Machine-learning estimates, not calculations

zinc-blende ZnS (F-43m), Mo at a site normally held by Zn adjacent to Sn at a site normally held by Zn
functional: surrogate HSE06
remark: shallow levels aren't counted
CBM-referenced depth of ε(+4/+3): 3.14 eV

4H-SiC (P63mc), Mg_Si substitutional defect with substitutional F on the C site as its nearest neighbour
functional: estimated HSE06
remark: shallow levels aren't counted
distance of the 0/-1 level below the conduction band: 1.26 eV

Si, pair made of a Cu interstitial and a vanadium interstitial
functional: surrogate hybrid DFT (HSE06)
remark: shallow levels aren't counted
transition level below conduction band (+2/+1): 0.66 eV

zinc-blende AlAs, N on As's site next to interstitial F
functional: surrogate HSE06
remark: shallow levels aren't counted
ε(+1/-1) measured down from the conduction band edge: 1.39 eV

bixbyite In2O3, 1NN complex of a single Be atom replacing In with the O monovacancy
functional: ML-HSE06
remark: shallow levels aren't counted
charge transition level (+2/+1) below the conduction band minimum: 2.08 eV

ferroelectric orthorhombic HfO2, 1NN complex of a single Fe interstitial with the Lu_Hf substitutional defect
functional: surrogate HSE06
remark: shallow levels aren't counted
transition level below conduction band (-1/-3): 0.56 eV

β-Ga2O3, 1NN complex of the Cu interstitial with Al occupying one Ga site
functional: ML-predicted HSE06
remark: shallow levels aren't counted
+2/+1 thermodynamic level below the CBM: 2.26 eV

rhombohedral LaAlO3, Li_La-W_La complex
functional: ML-HSE06
remark: shallow levels aren't counted
0/-1 transition level relative to the CBM (downward): 1.98 eV

wurtzite AlN, nearest-neighbor pair of Mn in place of one Al atom and Mn in place of one Al atom
functional: ML-estimated HSE06
remark: shallow levels aren't counted
+1/0 level below the conduction band minimum: 4.36 eV

InGaZnO4 (P2/m), complex of substitutional Na on the Zn sublattice and a F_i interstitial, an ordered alloy
functional: surrogate HSE06
remark: shallow levels aren't counted
ε(0/-1) measured down from the conduction band edge: 2.16 eV

rutile GeO2, N interstitial in the first coordination shell of Zn at a site normally held by Ge
functional: surrogate HSE06
remark: shallow levels aren't counted
CBM-referenced depth of ε(0/-1): 1.75 eV

hexagonal La2O3, nearest-neighbour configuration of Cl at an interstitial site and a single La vacancy
functional: estimated HSE06
remark: shallow levels aren't counted
transition level below conduction band (-2/-3): 2.04 eV